Surrogate-model predictions

According to surrogate r2SCAN+rVV10, a cubic Co2MnGa(110)/hexagonal Zr5Si3(10-10) stack has an ideal work of separation of 3.9 J m-2. According to surrogate r2SCAN+rVV10, P4/mmm CoPt(100) on C2/c Cu6Sn5(001) has an ideal work of separation of 3.42 J m-2. According to surrogate r2SCAN+rVV10, Im-3m Ta(100) on I4/mmm Ba2ZnN2(001) (remark: this method failed a lab check: work of separation) has an ideal work of separation of 1.98 J m-2. At the surrogate r2SCAN+rVV10 level, I4/mmm K2MgH4(001) on Pnma SrHfO3(001) shows an ideal work of separation of 0.46 J m-2.